Formula; Space group; Case; Method; Remark; Result
Al0.75Ga0.25As/GaAs0.875P0.125 on GaAs0.4375P0.5625(001); -; -; ML-HSE06 with spin–orbit coupling; this method failed a lab check; conduction-band offset (GaAs0.875P0.125 minus Al0.75Ga0.25As) 0.18 eV
VPd3 deposited on AlGaN2(10-10); -; -; ML-r2SCAN with HSE06 band edges; this method failed a lab check; E_c − E_F at the interface 1.83 eV
Mg8Pd2Au; C2/m; (131) surface plane; ML-RPBE; -; E_ads(H) from RPBE -0.17 eV
Li2Zr7N10; C2/m; (100) surface plane; ML-r2SCAN; -; surface formation energy 1.13 J/m2
Hf3Zr3RhSb2; P-62m; -; ML-r2SCAN; -; ω_p 3.48 eV
Ni–Hf–Ti amorphous alloy (50 at.% Ni, 37 at.% Hf and 13 at.% Ti); -; -; ML-r2SCAN; "a learned potential made the glass; the modulus is about 15% above a fully relaxed glass's"; E-modulus 101 GPa
film of Sc2C(01-11) on CaMg2As2(0001); -; -; ML-r2SCAN+rVV10 with HSE06 band edges; this method failed a lab check; E_c − E_F at the interface 0.48 eV
FrAu3Se2; P-3m1; -; ML-r2SCAN+rVV10; -; hole eff. mass 0.58 m_0
In2WN4; Imma; N migration by the vacancy mechanism, charge: -3, path: the easiest; ML-HSE06 on a learned potential's paths; -; diffusion barrier 1.33 eV
Hf3NiGe3; C2/m; (20-1) surface plane; an ML model of the study of adsorption in HSE06+D4 (starting from r2SCAN's structures); -; adsorption energy of hydrogen from HSE06 with the D4 dispersion correction -1.01 eV
Ba2BiNpS6; P21/c; -; ML-HSE06; -; estimated band gap 1.51 eV
Ga2SbS4; P4/nnc; S-on-Sb antisite defect, in the growth that favours it most; ML-r2SCAN+rVV10 with HSE06 band edges; further charges may be stable; energy of defect formation with the Fermi level at the gap centre 1.40 eV
Ba12CaY18O41; I41md; -; ML-r2SCAN; -; r2SCAN-calculated ε_inf 3.88
interface of Al0.75Ga0.25As0.1875P0.625Sb0.1875 with In0.1875Al0.25Ga0.5625As0.5P0.5, pseudomorphic on Si0.125Ge0.875(001); -; -; ML-HSE06 with spin–orbit coupling; this method failed a lab check; conduction-band offset (In0.1875Al0.25Ga0.5625As0.5P0.5 minus Al0.75Ga0.25As0.1875P0.625Sb0.1875) 0.30 eV
interface of Zn0.25Mg0.75S0.4375Te0.5625 with ZnTe0.9375Se0.0625, pseudomorphic on GaSb(110); -; -; ML-HSE06 with spin–orbit coupling; this method failed a lab check; valence-band offset (Zn0.25Mg0.75S0.4375Te0.5625 minus ZnSe0.0625Te0.9375) -0.78 eV
Sc3Be2Ga4H9O17; P63/m; (10-10) surface plane; ML-r2SCAN; -; surface formation energy 0.84 J/m2
CsAgS; Cmcm; (100) surface plane; ML-r2SCAN+rVV10; -; IP 4.11 eV
interface between Ta(110) and rock salt-type MgO(110); -; -; ML-r2SCAN+rVV10; this method failed a lab check; work of interfacial separation per unit area 2.43 J/m2
β-Al1.25In0.5Ga0.25O3/β-Al1.5In0.5O3 on β-Ga2O3(010); -; -; an ML model of a dielectric-dependent hybrid with spin–orbit coupling; this method failed a lab check; valence-band offset (β-Al1.25In0.5Ga0.25O3 minus β-Al1.5In0.5O3) 0.08 eV
Y3MnGa3Cr2; P-62m; -; ML-r2SCAN; -; bulk modulus 74 GPa
film of crystalline TiOsC2 on ZrO2, with 4.5 O/nm² at the interface; -; -; ML-r2SCAN; "a learned potential made the glass; this method failed a lab check"; EWF 3.96 eV
a-Ga–Se–S (9 at.% Ga, 11 at.% Se and 80 at.% S); -; -; ML-r2SCAN; a learned potential made the glass; static relative permittivity 6.01
Ca2MnO3; I4/mmm; -; ML-r2SCAN+U; -; estimated band gap 3.17 eV
W; Pm-3n; dilute Y solute; ML-r2SCAN; -; solution energy E_sol (elemental solute reference) 2.91 eV
Na2Sn2Ge2O7; P-3; -; ML-r2SCAN; -; ε_s 10.3
RbBS3; P21/c; interstitial H, in the growth that favours it most; ML-r2SCAN with HSE06 band edges; further charges may be stable; energy of defect formation with the Fermi level at the gap centre 1.20 eV
LaIr2 deposited on AlGaN2(10-10); -; -; ML-r2SCAN; -; γ_int 1.26 J/m2
interface between Ni(111) and rhombohedral trifluoride-type AlF3(10−10); -; -; ML-r2SCAN+rVV10 with HSE06 band edges; -; E_c − E_F at the interface 2.62 eV
TaNbO5; Cc; -; ML-r2SCANh; without LO-TO splitting; highest-frequency Γ mode without LO–TO splitting 972 cm-1
Ba2Si7Ag2Au8Se4; Pmm2; -; ML-r2SCAN; -; ω_p 2.60 eV
HGa2P5; I-42m; -; ML-HSE06+D3; -; estimated band gap 1.76 eV
Mo(111) contact to ML α-In2Se3 (octahedral In down); -; -; ML-r2SCAN+rVV10; -; unrelaxed W_sep 4.28 J/m2